Machine-learning estimates, not calculations

| Compound | Symmetry | System | Method | Remark | Result |
|---|---|---|---|---|---|
| β-Ga2O3 | - | interstitial Cr atom, q = +1 | ML-estimated HSE06 | - | diffusion barrier 0.35 eV |
| rutile GeO2 | - | substitutional S on the O site with the V_O defect as its nearest neighbour | surrogate HSE06 | shallow levels aren't counted | thermodynamic +2/0 level above the valence band 2.76 eV |
| rhombohedral YOF | - | Sb in interstitial configuration in the -1 charge state | estimated r2SCAN | - | migration barrier 1.15 eV |
| zinc-blende ZnSe | F-43m | Ti_Zn-V_Zn pair | ML-estimated HSE06 | - | pair binding energy at total charge +2 0.42 eV |
| monoclinic HfO2 | P21/c | Y on the Hf site beside Re substituting for Hf | surrogate HSE06 | shallow levels aren't counted | transition level above valence band (+2/+1) 2.09 eV |
| cuprite Cu2O | - | Ge on Cu's site next to interstitial F | ML-estimated HSE06 | - | binding energy (positive if they attract) (Ge_Cu(+1) + F_i(-1) → Ge_Cu–F_i(0)) 0.8 eV |
| bixbyite Y2O3 | - | first-neighbour pair formed by the N_O substitutional defect and Mg substituting for Y | ML-predicted HSE06 | shallow levels aren't counted | ε(+2/+1) referenced to the valence band edge 1.9 eV |
| h-BN | - | N on the B site next to W replacing a B atom | ML-HSE06 | - | binding energy when E_F lies at the valence band's top -1.47 eV |
| hexagonal GaN | - | nearest-neighbour pair of Mn substituting for Ga and a single P atom replacing N | ML-predicted HSE06 | shallow levels aren't counted | transition level above valence band (+1/0) 1.03 eV |
| MgO | Fm-3m | migration of interstitial C, rock-salt, charge -2 | estimated r2SCAN | - | rate-limiting migration barrier 2.23 eV |
| W | Im-3m | substitutional Sc on the W sublattice diffusing with a W vacancy, bcc | ML-r2SCAN | - | migration barrier 1.97 eV |
| silicon | - | Ag on Si's site next to S on Si's site | ML-estimated HSE06 | shallow levels aren't counted | ε(+1/0) above the valence band maximum 0.41 eV |
| ZnS | F-43m | F interstitial with charge -1, zinc-blende | ML-r2SCAN | - | kinetic barrier to long-range diffusion 1.16 eV |
| SrTiO3 | - | interstitial P in charge state +3, tetragonal | ML-predicted r2SCAN | - | long-range migration barrier 0.99 eV |
| ZrO2 | - | S(i)^+2, tetragonal | estimated r2SCAN | - | diffusion barrier 1.5 eV |
| wurtzite BeO | P63mc | nearest-neighbor pair of Li in place of one Be atom and Ga at a Be site | surrogate HSE06 | - | pair binding energy (Ga_Be(-3) + Li_Be(-1) → Ga_Be–Li_Be(-4)) -1.7 eV |